Neither calculated nor measured, every value below is a machine-learned model's estimate of what the named method would find. Some random noise has been added.

Method: surrogate HSE06; property: pairing energy (isolated neutral defects minus neutral pair, positive if bound); structure: Bi at a site normally held by Si with the C interstitial as its nearest neighbour in SiGe, ordered as zinc blende (the real alloy is random); value: 1.2 eV.
Question: For a pair of adjacent defects in crystalline InGaZnO4, with Ga and Zn ordered in rows comprising an interstitial H atom and an extra Co atom between lattice sites, what is the complex binding energy (sum of the two neutral formation energies minus that of the neutral pair) in surrogate HSE06? Answer: 0.85 eV.
Surrogate r2SCAN predicts the relaxed separation energy per unit area for an overlayer of Au(001) on aluminium diboride-type ScB2(10-11) with H at 1/2 monolayer coverage at the buried interface (remark: not checked against measurements) to be 1.3 J/m2.
Estimated neutral-pair binding energy (positive when the pair is more stable than its separate neutral parts) for a single La vacancy and substitutional Cu on the Al site side by side in rhombohedral LaAlO3 (surrogate HSE06): -0.2 eV.
Our surrogate r2SCAN estimate of the interfacial segregation energy (energy at the preferred interface site, taking the semiconductor interior as zero) for Cr at an interstitial site at the interface between PtAl2 and Ge(001) (remark: an idealized interface) is about -3.0 eV.
Within the surrogate HSE06 approximation, the pair binding strength (energy by which the neutral pair lies below its separate neutral constituents) for a pair of adjacent defects in anatase TiO2 comprising an interstitial Ag atom and the N-on-O substitution takes the value 2.2 eV.
Applied to Si occupying one P site as a nearest neighbour of Hf on the Ga sublattice in zinc-blende GaP, surrogate HSE06 gives the pair binding strength (energy by which the neutral pair lies below its separate neutral constituents) as 1.8 eV.
For a vacancy decorated with one Be and two B on adjacent substitutional sites in silicon, we find the surrogate HSE06 vacancy-dopant cluster binding energy (amount by which the neutral cluster lies below all its isolated neutral parts) to be 2.7 eV.
When an extra H atom between lattice sites attached to a vacancy whose nearest neighbours include one B in Si is treated with surrogate HSE06, the neutral-interstitial binding energy is 2.79 eV.
For a system consisting of the nearest-neighbour configuration of Nb occupying one Y site and one P atom in place of a host O atom in Y2O3 (Ia-3), the surrogate HSE06 binding energy (drop in energy from two distant neutral defects to one neutral pair) is about 4.61 eV.
In this work, the pairwise binding energy for zinc-blende ZnTe with an extra Ti atom between lattice sites sitting right next to Sb occupying one Te site (remark: all defects neutral) at the surrogate HSE06 level is about 2.1 eV.
In surrogate HSE06, the neutral binding energy (referenced to the two isolated neutral defects, positive if pairing is favoured) associated with the nearest-neighbour configuration of an interstitial Pd atom and the Al-on-Si substitution in Si (Fd-3m) is about 1.0 eV.
This section concerns ScP on Si(001) with the Mg_Si substitutional defect at the interface (remark: an idealized interface), whose dopant segregation energy (positive if the dopant prefers the semiconductor interior to every interface site) in surrogate r2SCAN is -2.35 eV.
Going by surrogate r2SCAN, the energy of segregation (dopant at the optimal interface site minus dopant in the semiconductor) for Sc at an interstitial site at the plane of contact between CaGe and Si(001) (remark: an idealized interface) should be -1.5 eV.
